# Surrogate-model predictions for possibly hypothetical materials

When CdSnAs2 (P-4m2) is calculated with ML-r2SCAN+rVV10, the shear modulus is 24.3 GPa.
We ran ML-HSE on Al<sub>2</sub>Ru (Fddd) and found that its electronic permittivity is 19.0.
When GaSb/InAs0.5625P0.4375 on GaSb(001) is calculated with ML-HSE06 + SOC (remark: this method failed a lab check), the hole barrier from the first layer into the second is 0.66 eV.
We ran ML-r²SCAN on the Ga<sub>16</sub>In<sub>7</sub>LaN<sub>24</sub>(010) surface (Pm) and found that its surface energy is 1.52 J/m².